Estimated by a model fitted to DFT

{"compound": "ScS(100) deposited on LuMg(100)", "method": "estimated r2SCAN+rVV10", "work per unit area to separate the interface into two free surfaces [J m-2]": 2.23}
{"compound": "CuCl(110) deposited on V2MoO8(010)", "method": "estimated r2SCAN+rVV10", "work per unit area to separate the interface into two free surfaces [J m-2]": 0.82}
{"compound": "Pbcn Mo2C(101) on Pm-3m RuAl(110)", "method": "estimated r2SCAN+rVV10", "work per unit area to separate the interface into two free surfaces [J m-2]": 4.34}
{"compound": "HoMg(100) deposited on Mo(111)", "method": "estimated r2SCAN+rVV10", "work per unit area to separate the interface into two free surfaces [J m-2]": 3.49}
{"compound": "CoSn2(110) deposited on TaAs2(20-1)", "method": "estimated r2SCAN+rVV10", "work per unit area to separate the interface into two free surfaces [J m-2]": 1.5}
{"compound": "rutile-type RuO2(100) covered by Au(001)", "method": "estimated r2SCAN+rVV10", "remark": "this method has passed no lab check, and failed one on pairs that react", "reversible work per unit area to separate the interface into two free surfaces [J m-2]": 1.01}
{"compound": "NaMgF3(001) deposited on Cu3VSe4(110)", "method": "estimated r2SCAN+rVV10", "work per unit area to separate the interface into two free surfaces [J m-2]": 0.64}
{"compound": "Ti2GaC(0001) deposited on Ni2Ge(100)", "method": "estimated r2SCAN+rVV10", "work per unit area to separate the interface into two free surfaces [J m-2]": 4.15}
{"compound": "Pnma NiGe(011) on P63/mmc Cr2AlC(0001)", "method": "estimated r2SCAN+rVV10", "work per unit area to separate the interface into two free surfaces [J m-2]": 3.68}
{"compound": "TiB(101) deposited on Fe(110)", "method": "estimated r2SCAN+rVV10", "work per unit area to separate the interface into two free surfaces [J m-2]": 4.49}
{"compound": "GaSb(110) deposited on TiO2(101) [I41/amd]", "method": "estimated r2SCAN+rVV10", "work per unit area to separate the interface into two free surfaces [J m-2]": 0.28}
{"compound": "LaGaO3(100) deposited on BaSrTi2O6(100) [perovskite (110)]", "method": "estimated r2SCAN+rVV10", "work per unit area to separate the interface into two free surfaces [J m-2]": 2.76}
{"compound": "HfGe2(001) deposited on BaMg2P2(0001)", "method": "estimated r2SCAN+rVV10", "remark": "this method failed a lab check: work of separation", "work per unit area to separate the interface into two free surfaces [J m-2]": 0.95}
{"compound": "Ba2BiSbO6(01-12) deposited on MgSiAs2(101)", "method": "estimated r2SCAN+rVV10", "work per unit area to separate the interface into two free surfaces [J m-2]": 1.46}
{"compound": "KYS2(10-14) deposited on LaCuOSe(100)", "method": "estimated r2SCAN+rVV10", "work per unit area to separate the interface into two free surfaces [J m-2]": 1.02}
{"compound": "VP(10-10) deposited on PdSb2(100)", "method": "estimated r2SCAN+rVV10", "work per unit area to separate the interface into two free surfaces [J m-2]": 1.35}
{"compound": "Pm-3m LaSn3(111) on P-62m Pd2Si(0001)", "method": "estimated r2SCAN+rVV10", "work per unit area to separate the interface into two free surfaces [J m-2]": 2.41}
{"compound": "HfTe2(0001) deposited on SrF2(111)", "method": "estimated r2SCAN+rVV10", "remark": "this method failed a lab check: work of separation", "work per unit area to separate the interface into two free surfaces [J m-2]": 0.28}
{"compound": "Pt3Ge(101) deposited on HgCdTe2(001) [zincblende (100)]", "method": "estimated r2SCAN+rVV10", "remark": "this method failed a lab check: work of separation", "work per unit area to separate the interface into two free surfaces [J m-2]": 1.03}
{"compound": "ZrB2(10-11) deposited on CaTi2O4(021)", "method": "estimated r2SCAN+rVV10", "work per unit area to separate the interface into two free surfaces [J m-2]": 2.74}
{"compound": "Cu(100) deposited on AlGaN2(110) [wurtzite (10-10)]", "method": "estimated r2SCAN+rVV10", "remark": "this method failed a lab check: work of separation", "work per unit area to separate the interface into two free surfaces [J m-2]": 2.09}
{"compound": "R-3m Sb(0001) on Pnnm Pd2B(110)", "method": "estimated r2SCAN+rVV10", "work per unit area to separate the interface into two free surfaces [J m-2]": 1.23}
{"compound": "Ag2O3(010) deposited on NbFeSb(110)", "method": "estimated r2SCAN+rVV10", "work per unit area to separate the interface into two free surfaces [J m-2]": 6.31}
{"compound": "CaI2(0001) deposited on Sn2S3(001)", "method": "estimated r2SCAN+rVV10", "work per unit area to separate the interface into two free surfaces [J m-2]": 0.16}